In place of calculations or measurements, all entries below give a machine-learned model's estimate of what the named method would yield. Some random noise has been added.

For a system consisting of the complex formed by Pd in an interstitial position and W in an interstitial position in zincblende Si₀.₅Ge₀.₅ (F-43m, #216, long-range-ordered alloy), the surrogate HSE06 binding energy for neutral pair from neutral constituents (> 0 is attractive) is 0.4 eV.
The surrogate r2SCAN result for the energy of segregation (dopant at the optimal interface site minus dopant in the semiconductor) of the ZrW2/Si (110) heterointerface hosting magnesium substituting for Si (remark: an idealized interface) is -3.9 eV.
Checked the surrogate HSE06 pairing energy (neutral pair from neutral constituents, > 0 is attractive) for Br on O's site next to Cd on Zn's site in wurtzite ZnO (P63mc) and got 0.80 eV.
For the $\mathrm{Re_{Be}}$-$\mathrm{F_{O}}$ complex in bromellite (beryllium monoxide), surrogate HSE06 gives the E$_b$ (positive if bound) for neutral defects as 0.69 eV.
This section concerns the Gd5Si3/Si (111) interface with an extra sulfur atom between lattice sites (remark: an idealized interface), whose segregation energy (dopant energy at the best interface site minus that inside the semiconductor) in surrogate r2SCAN is -4.72 eV.
We consider an interface between WSi2 and SiGe (110) containing substitutional sulfur on the Si site (remark: an idealized interface), for which the surrogate r2SCAN best-site segregation energy is about -2.31 eV.
When the defect in diamond-cubic germanium (Fd3̄m) made by adding the F_i defect to a single MgV defect is treated with surrogate HSE06, the incremental binding energy (separate cluster and interstitial minus the combined complex, all neutral) is about 1.9 eV.
According to surrogate HSE06, the neutral-state binding energy for a complex of a single antimony atom replacing Mo and one magnesium atom in place of a host Te atom at nearest-neighbour separation in ML MoTe2 equals 1.82 eV.
We report the surrogate HSE06 pairing energy (> 0 is attractive) for neutral defects for $\mathrm{La_{Zn}}$-$\mathrm{V_{Zn}}$ in zinc(II) selenide as 2.9 eV.
Using surrogate HSE06, we find that the binding energy of the complex for neutral defects (positive means attraction) for Ta on Si's site next to Te on Si's site in diamond cubic Si (Fd-3m) is about 1.4 eV.
As for an extra ruthenium atom between lattice sites at the Lu5Si3 (relaxed from COD 7222809)/Si (100) interface (remark: an idealized interface), the segregation energy (final minus initial energy as the dopant leaves the semiconductor interior for the best interface site) with surrogate r2SCAN comes out at -2.74 eV.
Question: For a single zinc atom replacing Si at the buried interface of Cd-covered SiGe (110) (remark: an idealized interface), what is the dopant segregation energy in surrogate r2SCAN? Answer: -0.87 eV.
With the surrogate r2SCAN functional, the bulk-to-interface transfer energy (dopant energy at the best interface site minus that in the semiconductor) for the ZrSi (FeB type)/Si (110) heterointerface hosting an interstitial hafnium atom (remark: an idealized interface) works out to -2.1 eV.
Method: surrogate HSE06; property: interstitial trapping energy (energy before capture minus energy after, neutral charge states throughout); structure: diamond cubic silicon (#227) containing an interstitial titanium atom attached to the BiV cluster; value: about 2.52 eV.
For the (O_i–Cl_S) defect complex in zinc-blende ZnS, the binding energy of the complex (neutral defects, positive means attraction) at the surrogate HSE06 level of theory is 2.3 eV.
For silver at an interstitial site at the buried interface of VH2-covered Si (100) (remark: an idealized interface), the surrogate r2SCAN energy of segregation (dopant at the optimal interface site minus dopant in the semiconductor) is -2.14 eV.
